Output of a DFT surrogate for known or invented materials

| Crystal | Method | Remark | Schottky barrier to the conduction band [eV] |
|---|---|---|---|
| PdSb/F-terminated diamond (111) interface | ML-r²SCAN with HSE06 band edges | this method failed a lab check | 1.1 |
| HfPd3/AlP (110) interface | ML-r²SCAN with HSE06 band edges | this method failed a lab check | 0.8 |
| NbPtSi/GaP (001) interface | ML-r²SCAN with HSE06 band edges | this method failed a lab check | 1.2 |
| Ni3Si/InGaP2 (001) interface | ML-r²SCAN with HSE06 band edges | this method failed a lab check | 0.9 |